About these data: all values are estimated by a machine-learned model of the named method and are neither calculated nor measured. Some random noise has been added.

The ML-r²SCAN prediction for the film-substrate work of separation (including relaxation, with the impurity remaining on the surface where it is more stable) of the Ir(111)/Ti-ended Ti2AlN(0001) (211 MAX structure) interface after the addition of O at a dose of 1.3e15 cm^-2 (remark: not checked against measurements) is 0.2 J/m2.
The binding energy E_b (positive means attraction) for neutral defects that ML-HSE assigns to a chlorine substitutional on oxygen adjacent to a sulfur substitutional on oxygen in cubic O3Sc2 is 0.01 eV.
Applied to a layer of Ag(001) on a substrate of TiN(001) (rock salt structure) with 13.7 atoms/nm² of Al sandwiched between them (remark: this method has passed no lab check, and failed one on pairs that react), ML-r²SCAN+rVV10 gives the work of separation after relaxation as about 1.6 J/m2.
Based on ML-r²SCAN, the work of separation after relaxation for TiN(001) deposited over 8.6 atoms/nm² of B on NiSi2(110) (fluorite structure) (remark: not checked against measurements) is estimated at about 1.94 J/m2.
Modelling a dopant-vacancy complex of composition B3SbV in diamond cubic Si with ML-HSE, one finds that the total binding energy (energy released on assembling the neutral cluster from isolated neutral defects) is 3.9 eV.
Entry for interstitial B at the interface of ErBi (relaxed from COD 1539423) on Si(111) (remark: an idealized interface): ML-r²SCAN best-site segregation energy (interface minus semiconductor interior) = -2.93 eV.
Result for the Co interstitial adjacent to Cu on a lattice site in Si, ML-HSE level, binding energy E_b for neutral pair from neutral constituents (energy released on pairing): 1.8 eV.
For Cr on Cd's site next to Si on Cd's site in zinc-blende CdTe (F-43m), the association energy for neutral defects (> 0 is attractive) at the ML-HSE level of theory is 0.50 eV.
The neutral-interstitial binding energy for the Sc interstitial held at the vacancy-dopant cluster Ge4V in diamond cubic Si (Fd-3m), according to ML-HSE, is 3.0 eV.
The ML-r²SCAN dopant segregation energy (best interface site relative to the semiconductor interior, negative if the interface is preferred) for the Mo3Ge (A15)/Si(100) interface with interstitial Sc (remark: an idealized interface) is about -3.4 eV.
